K solute in Ta at 600 K by ML-r2SCAN => free energy of segregation to grain boundaries -1.8 eV
amorphous Ge–Si–Te–Se (28 at.% Ge, 11 at.% Si, 36 at.% Te and 25 at.% Se) by ML-HSE06 (remark: a learned potential made the glass) => predicted gap without tail states 1.6 eV
(001) As3 Mg4 Rb1 surface (#123) by ML-RPBE => adsorption energy of CO by RPBE -0.1 eV
amorphous Ge–As–Te–S (54 at.% Ge, 23 at.% As, 11 at.% Te and 12 at.% S) by ML-r2SCAN (remark: a learned potential made the glass) => static dielectric constant 23
InGaAs2(001)–scandium monosilicide interface by ML-r2SCAN => interface energy -0.3 J/m²
Ag8 Al7 O16 Sc1 (#166) by ML-r2SCAN => shear modulus 58 GPa
(130) Li3 S2 Se4 Zr3 surface (#70) by ML-r2SCAN => surface energy 0.5 J/m2
amorphous Si71Ta29 oxynitride with 24% N by ML-r2SCAN (remark: a learned potential made the glass) => predicted gap with tail states 2.5 eV
Ir1 Pt11 (#129) by ML-r2SCAN => bulk modulus 280 GPa
Ir1 O6 P2 (#14) by ML-r2SCAN => hole mass 5 m_e
B6 Be1 Ni2 Y3 (#65), neutral vacant Be site, Be-rich by ML-r2SCAN => formation energy 1.4 eV
Ag6 As1 Sc5 Se18 Sn6 (#2) by ML-r2SCAN => shear modulus 22 GPa
Sr2LaAl3Sn2O12 (I41/acd), neutral O vacancy, O-rich by ML-r2SCAN+rVV10 => formation energy 5.3 eV
junction between LaGa0.75Sc0.25O3 and sodium tantalate (substrate: NdGaO3(001)) by an ML model of a dielectric-dependent hybrid + SOC (remark: this method failed a lab check) => electron barrier from the first layer into the second -2.4 eV
amorphous Mg51Al28Si16Y5 oxide by an ML model of a learned potential => density 3.0 g/cm³
K2 S4 Si1 (#5) by ML-r2SCAN+D4 => shear modulus 8 GPa